Estimated by a model fitted to DFT

tetragonal SrTiO3, one Hf atom in place of a host Sr atom as a nearest neighbour of La substituting for Sr by surrogate HSE06 (remark: shallow levels aren't counted) → energy of the +3/+2 transition above the valence band top 3.3 eV
o-HfO2 (Pca21), first-neighbour pair formed by Sr at a site normally held by Hf and the K_Hf substitutional defect by ML-predicted HSE06 → pair binding energy at total charge -3 0.33 eV